Estimates for ideal, clean interfaces

Calculations on I4/mmm In(001) on I41md TaAs(001) with estimated r2SCAN+rVV10 yield a work per unit area to separate the interface into two free surfaces of 2.99 J/m^2. Calculations on P6/mmm YCo5(11-21)/Pnnm CuSe2(010) with estimated r2SCAN+rVV10 yield a work per unit area to separate the interface into two free surfaces of 2.71 J/m^2. Calculations on P6_3/mmc PtSn(10-10)/P-3m1 La2O3(0001) with estimated r2SCAN+rVV10 (remark: this method failed a lab check: work of separation) yield a work per unit area to separate the interface into two free surfaces of 0.69 J/m^2. With estimated r2SCAN+rVV10, we obtain for P4_2/mnm TiO2(110)/Pm-3m RbCaF3(110) a work per unit area to separate the interface into two free surfaces of 1.47 J/m^2. Calculations on Pm-3m LuMg(100)/Pnnm RuAs2(010) with estimated r2SCAN+rVV10 (remark: this method failed a lab check: work of separation) yield a work per unit area to separate the interface into two free surfaces of 3 J/m^2. With estimated r2SCAN+rVV10, we obtain for Fm-3m Ag(111)/P6_3/mmc Re(10-11) a work per unit area to separate the interface into two free surfaces of 3.5 J/m^2. With estimated r2SCAN+rVV10, we obtain for P42/nmc ZrO2(100) on R-3c Ba3W2O9(01-12) a work per unit area to separate the interface into two free surfaces of 1.09 J/m^2. With estimated r2SCAN+rVV10, we obtain for Im-3 CoSb3(110)/F-43m ZnTe(110) a work per unit area to separate the interface into two free surfaces of 0.87 J/m^2. Calculations on the Pt(111)/SiO2(110) (rutile type) interface with estimated r2SCAN+rVV10 (remark: this method failed a lab check: a work of adhesion's change between two substrates) yield a reversible work per unit area to separate the interface into two free surfaces of 0.73 J/m^2. With estimated r2SCAN+rVV10, we obtain for Pm-3n V3Si(100) on Fm-3m Cs2TeCl6(100) (remark: this method failed a lab check: work of separation) a work per unit area to separate the interface into two free surfaces of 0.65 J/m^2. With estimated r2SCAN+rVV10, we obtain for Pmmn TaNi3(010)/Pm-3n V3Sn(100) a work per unit area to separate the interface into two free surfaces of 4.63 J/m^2. Calculations on P6/mmm YSi2(11-20)/R3c BaB2O4(11-20) with estimated r2SCAN+rVV10 (remark: this method failed a lab check: work of separation) yield a work per unit area to separate the interface into two free surfaces of 1.21 J/m^2. Calculations on C2/m CuAl(001)/P4/nmm PrSF(001) with estimated r2SCAN+rVV10 (remark: this method failed a lab check: work of separation) yield a work per unit area to separate the interface into two free surfaces of 1.29 J/m^2. With estimated r2SCAN+rVV10, we obtain for I-42d ZnSnP2(100)/Amm2 BaTiO3(100) a work per unit area to separate the interface into two free surfaces of 0.64 J/m^2. Calculations on Fm-3m HoTe(100)/I-42d MgGeAs2(001) with estimated r2SCAN+rVV10 (remark: this method failed a lab check: work of separation) yield a work per unit area to separate the interface into two free surfaces of 1.12 J/m^2. With estimated r2SCAN+rVV10, we obtain for P63/mmc Ti2AlN(0001) on Pm-3m LuMg(100) a work per unit area to separate the interface into two free surfaces of 3.06 J/m^2.